Machine-learning estimates, not calculations

crystal & functional & remark & work of separation [J/m²] \\
\hline
Pt3Si(11-1) deposited on LiF(100) & ML-r2SCAN+rVV10 & this method failed a lab check: work of separation & 0.4 \\